Surrogate-model predictions

compound & symmetry & case & method & remark & result \\
\hline
rutile SnO2 & P42/mnm & Se on O's site next to Zn on Sn's site & ML-estimated DFT-HSE06 & shallow levels aren't counted & (4+/2+) defect level above the top of the valence band 0.74 eV \\
monoclinic HfO₂ & P2₁/c & S_O-Y_Hf & surrogate DFT-HSE06 & shallow levels aren't counted & (+/-) defect level above the top of the valence band 2.29 eV \\
zinc-blende InP & F4̄3m & Ca_In-Ca_In & surrogate DFT-HSE06 & shallow levels aren't counted & (-/2-) defect level above the top of the valence band 0.31 eV \\
HfZrO4 & Pc & Mg on Zr's site next to W on Zr's site, an ordered alloy & ML-estimated DFT-HSE06 & shallow levels aren't counted & (0/-) defect level above the top of the valence band 3.49 eV \\
diamond cubic Si & Fd-3m & interstitial C next to interstitial Mn & ML-estimated DFT-HSE06 & shallow levels aren't counted & (+/0) defect level above the top of the valence band 0.84 eV \\
w-AlN & - & Si_Al-Zn_Al & estimated DFT-HSE06 & shallow levels aren't counted & (+/0) defect level above the top of the valence band 0.41 eV \\
beta-Si₃N₄ & - & Zr_Si-Feᵢ & surrogate DFT-HSE06 & shallow levels aren't counted & (0/-) defect level above the top of the valence band 4.24 eV \\
sinoite (Si₂N₂O) & - & Li_Si-P_Si & ML-DFT-HSE06 & shallow levels aren't counted & (+/0) defect level above the top of the valence band 0.69 eV \\
4H-SiC & - & Cr_C-F_C & ML-estimated DFT-HSE06 & shallow levels aren't counted & (+/0) defect level above the top of the valence band 2.32 eV \\
diamond-cubic Ge & - & Cl_Ge-Oᵢ & surrogate DFT-HSE06 & shallow levels aren't counted & (0/-) defect level above the top of the valence band 0.73 eV \\
h-BN & P63/mmc & C on N's site next to Na on B's site & surrogate DFT-HSE06 & shallow levels aren't counted & (+/0) defect level above the top of the valence band 1.36 eV \\
wurtzite GaN & P63mc & vacancy of Ga next to interstitial Mn & ML-estimated DFT-HSE06 & shallow levels aren't counted & (2+/+) defect level above the top of the valence band 0.6 eV \\
alpha-quartz GeO₂ & P3₁21 & Mg_Ge-Mn_Ge & ML-estimated DFT-HSE06 & shallow levels aren't counted & (0/-) defect level above the top of the valence band 2.38 eV \\
CuAu-I ordered InGaAs2 & P-4m2 & Ta on In's site next to a vacancy of As, an ordered alloy & estimated DFT-HSE06 & shallow levels aren't counted & (2+/+) defect level above the top of the valence band 0.12 eV \\
cuprite (Cu₂O) & - & P_O-Clᵢ & ML-DFT-HSE06 & shallow levels aren't counted & (2+/+) defect level above the top of the valence band 0.08 eV \\
alpha-Al₂O₃ & R3̄c & Be_Al-Ge_Al & ML-predicted DFT-HSE06 & shallow levels aren't counted & (+/0) defect level above the top of the valence band 0.7 eV \\
wurtzite BeO & P63mc & Sc on Be's site next to interstitial Cu & ML-estimated DFT-HSE06 & shallow levels aren't counted & (3+/2+) defect level above the top of the valence band 2.08 eV \\
low quartz (SiO₂) & - & Hf_Si-Li_Si & ML-estimated DFT-HSE06 & shallow levels aren't counted & (2-/3-) defect level above the top of the valence band 4.51 eV \\
2H-WSe₂ & - & Nb_W-Si_W & estimated DFT-HSE06 & shallow levels aren't counted & (0/-) defect level above the top of the valence band 0.07 eV \\
monoclinic ZrO2 & P21/c & Ta on Zr's site next to W on Zr's site & ML-estimated DFT-HSE06 & shallow levels aren't counted & (3+/2+) defect level above the top of the valence band 2.82 eV \\
diamond (C) & - & Ga_C-Kᵢ & ML-DFT-HSE06 & shallow levels aren't counted & (+/0) defect level above the top of the valence band 0.43 eV \\
zinc-blende GaAs & F4̄3m & Ba_Ga-Be_Ga & ML-DFT-HSE06 & shallow levels aren't counted & (0/-) defect level above the top of the valence band 0.45 eV \\
molybdenite (MoS₂) & P6₃/mmc & N_S-Vac_Mo & ML-estimated DFT-HSE06 & shallow levels aren't counted & (-/2-) defect level above the top of the valence band 0.9 eV \\
rutile TiO2 & P42/mnm & O on Ti's site next to Te on O's site & ML-predicted DFT-HSE06 & shallow levels aren't counted & (8+/6+) defect level above the top of the valence band 0.43 eV \\